Output of a DFT surrogate for real and hypothetical materials:

Q: What does ML-r²SCAN+rVV10 give for the (011) face of orthorhombic C₃H₇NO₇Zn (space group P2₁2₁2₁, No. 19)?
A: The surface energy is 0.43 J/m².

Q: What does ML-r²SCAN+rVV10 with HSE06 band edges give for the Ba(110)/Zr-terminated SrZrO₃(101) (orthorhombic perovskite type) interface?
A: The electron barrier is 0.32 eV.

Q: What does ML-r²SCAN+rVV10 give for the (101̄4) face of rhombohedral Ca₃Pm₃TlSiN₂ (space group R3̄m, No. 166)?
A: The surface energy is 1.19 J/m².

Q: What does an ML model of a dielectric-dependent hybrid + SOC give for the β-AlₓIn₁₋ₓGaO₃ (x = 0.75)/β-(AlₓIn₁₋ₓ)₂O₃ (x = 0.75) heterojunction, coherently strained to (001)-oriented β-AlIn₀.₅Ga₀.₅O₃ (remark: this method failed a lab check)?
A: The hole barrier from the first layer into the second is 0.29 eV.

Task: estimate the ML-r2SCAN meta-GGA result for the (010) face of monoclinic InAlSeS₂ (space group Cc, No. 9).
Answer: ionization potential 6.34 eV

Task: estimate the ML-r2SCAN meta-GGA result for tetragonal SrAgCuSiTe₄ (space group I4̄, No. 82).
Answer: electronic permittivity by r2SCAN 9.3

Task: estimate the ML-r²SCAN with HSE06 band edges result for a vacancy on the N sublattice (V_{N}) in rhombohedral MgCeN₂ (space group R3̄m, No. 166) (remark: further charges may be stable).
Answer: transition level above valence band (+1/0) 2.03 eV

Q: What does ML-r²SCAN with HSE06's shift give for amorphous B₀.₄₁Si₀.₃₆La₀.₂₃O₁.₆₈ (remark: a learned potential made the glass; this method failed a lab check)?
A: The estimated Tauc gap is 6.62 eV.

Task: estimate the ML-r²SCAN with HSE06 band edges result for PdCu₃/GaN(0001) (remark: this method failed a lab check).
Answer: electron barrier 1.26 eV

Task: estimate the ML-r²SCAN+rVV10 with HSE06 band edges result for Fm3̄m NaF(100) deposited on F4̄3m SiGe(110).
Answer: valence offset (film less substrate) -5.03 eV

Task: estimate the ML-r²SCAN with HSE06's shift result for amorphous SiBAlOxNy (Si:B:Al = 78:14:8, O:N = 58:42) (remark: a learned potential made the glass; this method failed a lab check).
Answer: estimated Tauc gap 5.28 eV

Task: estimate the ML-r²SCAN+rVV10 with HSE06 band edges result for P6₃/mmc Ti₂AlC(0001) on P3₁21 GeO₂(101̄1) (remark: this method failed a lab check).
Answer: electron barrier 0.11 eV

Q: What does ML-r²SCAN+rVV10 give for bilayer OsOI₂ (remark: this method failed a lab check)?
A: The work of separation is 0.296 J/m².

Q: What does ML-r²SCAN+rVV10 give for rhombohedral Pt₃P₇ (space group R3̄, No. 148)?
A: The shear modulus is 107 GPa.

Task: estimate the ML-r²SCAN with HSE06's shift result for amorphous Zr50Hf50 oxynitride with 20% N (remark: a learned potential made the glass; this method failed a lab check).
Answer: estimated Tauc gap 3.72 eV

Task: estimate the ML-r²SCAN+rVV10 with HSE06 band edges result for Fm3̄m Li₂Te(110) deposited on Pm3̄m KZnF₃(110).
Answer: valence offset (film less substrate) 3.79 eV

Task: estimate the ML-r²SCAN+rVV10 with HSE06 band edges result for a vacancy on the O sublattice (V_{O}) in hydrohalite (NaCl·2H₂O) (optimal growth conditions for forming the defect) (remark: further charges may be stable).
Answer: formation energy with Fermi level in mid gap 1.62 eV

Q: What does ML-r2SCAN meta-GGA give for orthorhombic Ca₂Sc₂Sb₃P₁₅O₄₇ (space group Pnma, No. 62)?
A: The static dielectric constant is 8.5.

Q: What does ML-r²SCAN with HSE06's shift give for amorphous B₀.₆₅Ge₀.₃₅O₁.₆₇₅ (remark: a learned potential made the glass; this method failed a lab check)?
A: The estimated Tauc gap is 6.12 eV.

Task: estimate the ML-r2SCAN meta-GGA result for the (101̄10) face of rhombohedral Li₃₅Mn₁₆InPd₃ (space group R3̄m, No. 166).
Answer: work function 3.01 eV

Task: estimate the ML-RPBE result for the (112) surface of SmCu2Ga2 (space group P4/nmm).
Answer: adsorption energy of S by RPBE -1.84 eV

Q: What does ML-r²SCAN+rVV10 give for monoclinic Ca₃NpCo₄Te₉ (space group C2/m, No. 12)?
A: The plasma frequency is 1.37 eV.

Q: What does ML-r²SCAN with HSE06 band edges give for a substitutional Cl impurity at the O site (Cl_{O}) in monoclinic YAlS₃O₁₂ (space group C2/c, No. 15) (optimal growth conditions for forming the defect) (remark: further charges may be stable)?
A: The formation energy with Fermi level in mid gap is 2.37 eV.

Q: What does ML-r²SCAN with HSE06 band edges give for Na on N's site in NaHf2N3 (space group P-3m1) (remark: further charges may be stable)?
A: The transition level above valence band (+1/0) is 2.41 eV.